Properties predicted by machine learning

CdGeAsP in Cc, no. 9, substitutional Sb on the Ge site (SbGe), in the growth environment that most promotes this defect
functional: ML-r²SCAN with HSE06 band edges
remark: further charges may be stable
energy of formation for net charge +1 with the electron chemical potential at the VBM: 0.34 eV

SrTiSiO5 in C2/c, no. 15, substitutional Al on the Ti site (AlTi), in the growth environment that most promotes this defect
functional: ML-r²SCAN with HSE06 band edges
remark: further charges may be stable
energy of formation for net charge +1 with the electron chemical potential at the VBM: 0.70 eV

WS2 (tungsten disulphide) in P6_3/mmc, no. 194, substitutional Cl on the S site (ClS), in the growth environment that most promotes this defect
functional: ML-r²SCAN+rVV10 with HSE06 band edges
remark: further charges may be stable
energy of formation for net charge +1 with the electron chemical potential at the VBM: 0.61 eV

Ag2InBS4 in I-4, P on S's site, in the growth that favours it most
functional: ML-r²SCAN with HSE06 band edges
remark: further charges may be stable
energy of formation for net charge +1 with the electron chemical potential at the VBM: 1.40 eV

bismuth lanthanum oxide Bi25LaO39 in P1, no. 1, substitutional Se on the O site (SeO), in the growth environment that most promotes this defect
functional: ML-r²SCAN with HSE06 band edges
remark: further charges may be stable
energy of formation for net charge +1 with the electron chemical potential at the VBM: 0.71 eV

lithium gold carbide LiAuC2 in P-6m2, no. 187, substitutional P on the C site (PC), in the growth environment that most promotes this defect
functional: ML-r²SCAN with HSE06 band edges
remark: further charges may be stable
energy of formation for net charge +1 with the electron chemical potential at the VBM: 1.18 eV

InS (indium(II) sulfide) in C2/m, no. 12, substitutional As on the S site (AsS), in the growth environment that most promotes this defect
functional: ML-r²SCAN+rVV10 with HSE06 band edges
remark: further charges may be stable
energy of formation for net charge +1 with the electron chemical potential at the VBM: 1.02 eV

potassium silver antimonide K2AgSb in Cmcm, no. 63, substitutional O on the Sb site (OSb), in the growth environment that most promotes this defect
functional: ML-r²SCAN+rVV10 with HSE06 band edges
remark: further charges may be stable
energy of formation for net charge +1 with the electron chemical potential at the VBM: 1.46 eV